Wherever a method is named below, the value is a machine-learned estimate of what it would give, not a calculation or measurement. Some random noise has been added.

In ML-predicted r2SCAN, the best-site segregation energy associated with one Fe atom in an interstitial position at the boundary between SiGe(001) and a film of Re (remark: an idealized interface) is about -2.5 eV.
Result for the Cu interstitial at the interface of Si(001) with an overlayer of Ni3Sn4 (remark: an idealized interface), ML-predicted r2SCAN level, minimum segregation energy (interface minus semiconductor interior, at the most favourable site): about -1.78 eV.
Turning to an interstitial Al atom at the interface of TiCu2Al on Si(110) (remark: an idealized interface), the ML-predicted r2SCAN segregation energy per atom (most stable interface position minus a position inside the semiconductor) amounts to -2.45 eV.
According to ML-predicted r2SCAN, the segregation energy (best interface site versus semiconductor bulk, negative values favour pile-up) for Zn on the Ge sublattice at the interface of W on Ge(110) (remark: an idealized interface) equals -0.8 eV.
For reference, the ML-predicted r2SCAN segregation energy (best interface site versus semiconductor bulk, negative values favour pile-up) for an interface between ScGa3 and Ge(110) containing a single Cu interstitial (remark: an idealized interface) is -1.8 eV.
The ML-predicted r2SCAN data give the segregation energy (minimum dopant energy over interface sites minus its energy within the semiconductor) for the Ag interstitial placed at the CuS2 (relaxed from COD 9000742)-on-Si(110) interface (remark: an idealized interface) as -2.2 eV.
Turning to the C_i defect at the junction of Al and Si(110) (remark: an idealized interface), the ML-predicted r2SCAN segregation energy per atom (most stable interface position minus a position inside the semiconductor) amounts to -2.2 eV.
The value we adopt for the ML-predicted r2SCAN segregation energy (energy change on moving the dopant from inside the semiconductor to its most stable interface site) of a substitutional Al atom in the interfacial region of NiGe/Si(001) (remark: an idealized interface) is -1.5 eV.
We report the ML-predicted r2SCAN best-site segregation energy (interface minus semiconductor interior) for one Bi atom in place of a host Si atom at the V3Ge (relaxed from COD 1538974)/Si(001) interface (remark: an idealized interface) as -1.5 eV.
